melt-quenched amorphous niobium silicon calcium oxide (Si/(Nb+Si+Ca) = 0.15, Ca/(Nb+Si+Ca) = 0.1) / ML-r2SCAN+rVV10 (remark: a learned potential made the glass) / Young's modulus 65 GPa